To the reader: each result here is what a machine-learned model estimates the named functional would give, not a calculation or measurement. Some random noise has been added.

Modelling the ScGa<sub>3</sub>/Si(110) interface with substitutional nitrogen (remark: an idealized interface) with ML-estimated r²SCAN, one finds that the interfacial segregation energy (energy at the preferred interface site, taking the semiconductor interior as zero) is -2.5 eV.
For In(101) in contact with C-terminated W<sub>2</sub>C(110) across an interface containing 11.3 atoms/nm² of oxygen (remark: this method has passed no lab check, and failed one on pairs that react), the ML-estimated r²SCAN+rVV10 work of separation (relaxed, with the impurity staying on whichever surface gives the lower energy) is about 1.39 J m-2.
[ML-estimated HSE] The binding energy of the complex for neutral defects (energy cost of separating the pair) for P on O's site next to Sb on O's site in hexagonal La2O3 (P-3m1) is 1.13 eV.
What does ML-estimated HSE give for the binding energy of the added interstitial of an extra hafnium atom between lattice sites trapped by a vacancy decorated with two B on adjacent substitutional sites in diamond cubic elemental silicon (Fd-3m) (remark: all defects neutral)? 4.6 eV.
For the binding energy (positive if they attract) (between neutral defects) for a pair made of an interstitial Au atom and a S self-interstitial (Au_i–S_i) in 2H-moly disulfide (P6_3/mmc), the ML-estimated HSE value is 1.01 eV.
According to ML-estimated HSE, the association energy (positive if bound) for neutral defects for the Ta-W pair (Ta_i–W_Si) in zinc-blende Si0.5Ge0.5 (F-43m, no. 216, alloy in an ordered configuration) equals 2.2 eV.
The ML-estimated HSE data give the binding energy (neutral defects, > 0 is attractive) for a defect pair of a substitutional Pt atom and the W interstitial in diamond cubic silicon (#227) as 1.81 eV.
The ML-estimated r²SCAN result for the segregation energy (final minus initial energy as the dopant leaves the semiconductor interior for the best interface site) of a substitutional beryllium atom in the interfacial region of ZrSi/Ge(110) (remark: an idealized interface) is -1.05 eV.
With exchange and correlation described by ML-estimated HSE, the total complex binding energy (summed formation energies of the neutral constituents minus that of the neutral cluster) for the Sb2V cluster in diamond cubic Si is 2.81 eV.
Estimated binding energy (positive if they attract) (between neutral defects) for the (N_O–C_i) defect complex in wurtzite ZnO (P63mc) (ML-estimated HSE): 2.98 eV.
Property: bulk-to-interface transfer energy (dopant energy at the best interface site minus that in the semiconductor); system: an extra tungsten atom between lattice sites in the interfacial region of Sr (fcc)/Si(111) (remark: an idealized interface); ML-estimated r²SCAN value: about -0.57 eV.
We consider the B-vacancy pair (BZr–VO) in baddeleyite (zirconium oxide), for which the ML-estimated HSE binding energy (positive if they attract) (between neutral defects) is 3.7 eV.
Note on Fe(110) on MgSiN<sub>2</sub>(100) with hydrogen at a coverage of 0.55 ML trapped beneath the film (remark: not checked against measurements): relaxed work of separation (impurity left on the energetically preferred surface) with ML-estimated r²SCAN is 1.4 J m-2.
The entry for gold at an interstitial site added to a complex of one vacancy and two Bi on adjoining lattice sites in diamond cubic Si (Fd-3m) records the ML-estimated HSE trapping energy (energy released when the neutral cluster binds one more neutral interstitial) as 4.0 eV.
For a Mn(i)-P(N) pair in boron nitride (BN) (F-43m), the pairing energy (neutral defects, > 0 is attractive) at the ML-estimated HSE level of theory is 1.19 eV.
The predicted binding energy for neutral defects (positive if bound) for the H_O–Cr_i center in corundum (Al2O3), using ML-estimated HSE, is about 3.16 eV.
If you need the binding energy of the complex (energy cost of separating the pair) for neutral defects for a pair made of Co incorporated on the Ce sublattice and H incorporated on the O sublattice in ceria (CeO₂), ML-estimated HSE gives 0.7 eV.
